ZnFeCo10Ni4 in I4/mmm by ML-DFT-r2SCAN -> ΔE_f -0.01 eV per atom
Sr3ZnRu2O9 in P21/c, no. 14 by ML-DFT-PBEsol -> estimated VBM–CBM gap 0.78 eV
W in Pm-3n, dilute Sn solute by ML-DFT-r2SCAN -> heat of solution with respect to the pure elemental solute 1.64 eV
Sc(0001)/ZrO2-ended BaZrO3(001) by ML-r²SCAN+rVV10 (remark: this method failed a lab check) -> interfacial work of separation 1.88 J/m2
FrHfCdHgS4 in P3m1, no. 156, (10-12) facet by ML-r²SCAN+rVV10 -> surface energy γ 0.40 J/m2
amorphous Hf0.73La0.19Ba0.08Ox by ML-r²SCAN with HSE06's shift (remark: a learned potential made the glass; this method failed a lab check) -> estimated E_g (Tauc) 5.50 eV
Hf2Ga3 on BeTe(001) by ML-DFT-r2SCAN -> areal energy density of the interface 0.87 J/m2
Y2AlFe6Ni3P6 in Cmmm by ML-DFT-r2SCAN -> estimated VBM–CBM gap 0.00 eV
Ca2SnGe2 in P4/mmm, no. 123, (105) facet by ML-DFT-r2SCAN -> workfunction 3.51 eV
amorphous iron-nitrogen (75 at.% Fe and 25 at.% N, 2.593 g/cm3) by ML-r²SCAN+rVV10 (remark: a learned potential made the glass) -> energy of formation ΔE_f 0.21 eV per atom
Mg3Zn9Te11S3 in C2/c, no. 15 by ML-r²SCAN and r²SCAN+rVV10 -> electronic dielectric constant 7.14
HfZr3O8 in P1, no. 1, In at the Hf position by ML-r²SCAN with HSE06 band edges (remark: further charges may be stable) -> (0/-1) acceptor level above the valence band 0.84 eV